Estimates, from a fitted model

For each compound: ML-estimated elastic constant C11 [GPa]; ML-estimated θ_D [K]; ML-estimated shear modulus [GPa]; ML-estimated formation enthalpy [eV per atom]; ML-estimated bulk modulus [GPa]
YLuMn2O7 is 326 530 102 -2.87 206
AlNiAu is 193 278 47.6 -0.44 156
Sr4PF13 is 83 337 24.4 -3.85 57
Li9Re3Si2O19 is 127 456 42.8 -2.27 76
Ca2Ge3O8 is 215 559 69 -2.50 151
RbSnBr3 is 31.6 135 7.8 -1.33 16.0
Ag3Bi is 103 158 18.8 0.03 77
CeTlIn5 is 87 173 24.3 -0.33 56
CoH3 is 206 644 68 0.09 97
Dy2Ru2O7 (dysprosium ruthenate) is 331 468 85 -2.50 199
Mn2.07Sn1.93 is 110 299 43.1 -0.09 63
Fm-3m SrS0.85O0.15 is 109 312 35.2 -2.49 58
SrTl3 is 50 130 14.2 -0.33 33.9
W0.95Mo0.05N0.94 is 668 482 181 -0.28 396
Fm-3m Li2AgBiCl6 is 41.0 180 9.3 -1.33 29.3
Cs0.98Rb0.02NiCl3 is 35.6 183 9.8 -1.60 21.8
CdClF is 102 239 19.9 -1.89 49.2
Rb3Lu3H2F14 is 68 238 17.2 -3.54 34.4
SrCaEuCuTe4 is 65 184 19.2 -1.46 38.3
GeAg is 110 234 26.7 0.09 80
Ta2.55Mn0.45 is 300 275 79 -0.03 210
Cd2O3 is 175 323 37.2 -0.94 123
CsBiSeCl2 is 42.9 151 11.1 -1.28 22.2
BaNbV is 79 164 16.7 0.14 41.1